Estimated by a model fitted to DFT

Q: What does ML-r2SCAN+rVV10 give for I4/mmm Y2BiO2(001) on Fm-3m Co(111)?
A: The ideal work of separation is 2.73 J m⁻².

Q: What does ML-r2SCAN+rVV10 give for cubic Nb(110) on top of orthorhombic ZrSi(111)?
A: The ideal work of separation is 3.72 J m⁻².

Q: What does ML-r2SCAN+rVV10 give for cubic TaIr3(100) on top of tetragonal CuAu(001)?
A: The ideal work of separation is 4.83 J m⁻².

Task: estimate the ML-r2SCAN+rVV10 result for tetragonal MnIr(101) on top of cubic CoSi(111).
Answer: ideal work of separation 3.99 J m⁻²

Task: estimate the ML-r2SCAN+rVV10 result for P63/mmc La(0001) on P-3m1 MgBr2(0001) (remark: this method failed a lab check: work of separation).
Answer: ideal work of separation 0.37 J m⁻²

Task: estimate the ML-r2SCAN+rVV10 result for cubic Li(100) on top of cubic Ni3Si(111).
Answer: ideal work of separation 2.11 J m⁻²

Q: What does ML-r2SCAN+rVV10 give for tetragonal BaTe2(101) on top of tetragonal BiOI(001)?
A: The ideal work of separation is 0.27 J m⁻².

Q: What does ML-r2SCAN+rVV10 give for cubic Cu3Au(111) on top of cubic NdZn(111)?
A: The ideal work of separation is 2.59 J m⁻².